Estimates, from a fitted model

For each compound: ML-estimated C12 [GPa]; ML-estimated total thermal conductivity [W/(m K)]; ML-estimated bulk modulus [GPa]; ML-estimated melting point [kelvin]; ML-estimated H_V [GPa]
SeF6 (space group Im-3m) 3.03 1.5 6.0 144 0.91
Y-Ni compound Y0.7Ni0.3 42.8 1.3 52 1104 2.61
sodium carbide NaC3 21.3 14 38.9 1146 3.23
NiCoGe2 131 22 152 1171 4.13
Mo3Sb6.68Te0.32 75 4.5 113 1476 4.44
Ba2.43Fe0.47Ca0.12Al1.9008Ga0.0792Si3O12 (space group Ia-3d, No. 230) 73 2.9 112 1773 9.5
Ga-Zn compound GaZn 39.1 74 68 417 1.94
Nb-Tl-In compound Nb5Tl0.2In0.8 126 12 165 1833 4.54
Fe-Co-Au compound FeCoAu (space group Fm-3m, No. 225) 137 38 160 1386 2.26
Mn-Mg compound Mn3Mg 41.0 10 79 1328 4.91
rubidium silver bismuth bromide Rb2AgBiBr6 18.4 0.37 23.4 782 0.66
Pt5Au6 193 110 220 1482 1.49
MnLi 23.5 20 36.6 903 0.89
Co2Hg 111 22 130 1180 2.26
magnesium zinc phosphide Mg0.3Zn2.7P2 57 2.6 73 1399 3.94
Ni-Al-Sn-Ta compound Ni3.04Al0.704Sn0.176Ta0.08 146 18 186 1513 4.44